Task: estimate the ML-r²SCAN+rVV10 with HSE06 band edges result for La on Hg's site in Mg2HgSe3 (Cc) (in the growth that favours it most) (remark: further charges may be stable).
Answer: formation energy with Fermi level in mid gap 1.2 eV